Machine-learning estimates for possibly hypothetical materials (not simulated directly).

When MnSi64 (space group P-43m, cubic) (T/K = 300) is calculated with ML-DFT-r2SCAN, the isotopically pure lattice thermal conductivity is 38 W/(m K).
We ran ML-DFT-r2SCAN on MoSi3 on amorphous ZrO2 with 2 O/nm² between them (remark: a learned potential made the glass) and found that its unrelaxed work of separation is 2.62 J/m².
We ran ML-DFT-r2SCAN on Li2ZrSeO6 (space group R3, rhombohedral) (remark: without LO-TO splitting) and found that its highest zone-center phonon is 792 cm⁻¹.
We ran ML-DFT-r2SCAN on NaBeB3O6 (space group Fmmm, orthorhombic) and found that its hole mass is 3.16 m_e.
When a vacant Mg site (Va_Mg) in LaMg4In2SiAs7 (space group I-42m, tetragonal) (in the growth regime where the defect forms most readily) is calculated with ML-r2SCAN with HSE06 band edges (remark: further charges may be stable), the formation energy with Fermi level in mid gap is 1.51 eV.
When melt-quenched amorphous Sn0.65Ga0.22Ge0.13O1.89 is calculated with ML-r2SCAN+rVV10 (remark: a learned potential made the glass), the formation energy is -1.77 eV/atom.
We ran an ML model of a dielectric-dependent hybrid + SOC on the LaSc0.75Y0.25O3/KTa0.75Sb0.25O3 interface, strained to KTaO3 (001) (remark: this method failed a lab check) and found that its hole barrier from the first layer into the second is 0.30 eV.
When interstitial Cs diffusion in CsThTe2F (space group P2_1/m, monoclinic) (ion charge: 1, path: the easiest) is calculated with ML-r2SCAN+rVV10 on a learned potential's paths, the migration barrier is 0.20 eV.
When the Pt (111)–1L-SnSe interface is calculated with ML-r2SCAN+rVV10, the unrelaxed work of separation is 1.91 J/m².
We ran ML-r2SCAN+rVV10 on Cr(110) on WO2(100) (tugarinovite structure) (remark: this method failed a lab check) and found that its work of separation is 2.75 J/m².
We ran ML-r2SCAN with hybrid band edges on a-CaTiO3/4H-SiC (remark: a learned potential made the glass; this method failed a lab check) and found that its electron barrier is -0.19 eV.
We ran ML-DFT-r2SCAN on amorphous SiO2/HfO2 with a mixed-oxide dipole layer (75% Sc, 25% Th) (remark: a learned potential made the glass; this method failed a lab check; the HfO2 is largely crystalline) and found that its threshold shift is -0.186 V.
We ran ML-r2SCAN with HSE06 band edges on HfH2 on Ge(111) (remark: this method failed a lab check) and found that its electron barrier is 0.49 eV.
When Cd3Te4 (space group R-3m, rhombohedral) is calculated with ML-r2SCAN+rVV10, the bulk modulus is 43.3 GPa.
We ran ML-r2SCAN+rVV10 on a (100) slab of Tl3Pb2US6 (space group C2/m, monoclinic) and found that its ionization energy is 4.61 eV.
We ran ML-DFT-r2SCAN on a (01-15) slab of K3Rh3NpS8 (space group R-3m, rhombohedral) and found that its surface energy is 0.57 J/m².
When Sr3Ru2Si4 (space group F-43m, cubic) is calculated with ML-DFT-r2SCAN, the plasma frequency is 1.98 eV.
We ran ML-DFT-r2SCAN on TaCuAg2Au2 (space group I4mm, tetragonal) and found that its formation energy is 0.03 eV per atom.
When N substituting for O (N_O) in Sr2MgTeO6 (space group C2/m, monoclinic) (in the growth regime where the defect forms most readily) is calculated with ML-r2SCAN with HSE06 band edges (remark: further charges may be stable), the formation energy with Fermi level in mid gap is 3.78 eV.
We ran ML-r2SCAN+rVV10 with HSE06 band edges on Pb on Bi's site in KBiP2Se6 (space group P21) (in the growth that favours it most) (remark: further charges may be stable) and found that its formation energy with Fermi level in mid gap is -0.02 eV.
We ran ML-r2SCAN+rVV10 on a (101) slab of Ag2CdGeTe4 (space group I-4, tetragonal) and found that its surface energy is 0.40 J/m².
When BaIn4Te7 (space group P4/mbm) is calculated with ML-DFT-r2SCAN, the electronic permittivity by r2SCAN is 8.4.
When the In0.8125Al0.1875P/In0.4375Al0.1875Ga0.375P interface, strained to In0.8125Ga0.1875As (001) is calculated with ML-HSE06 + SOC (remark: this method failed a lab check), the electron barrier from the first layer into the second is 0.06 eV.
When rhombohedral Al2O3 (0001) deposited on monoclinic Zn2V2O7 (110) is calculated with ML-r2SCAN+rVV10 with HSE06 band edges, the valence offset (film less substrate) is 0.58 eV.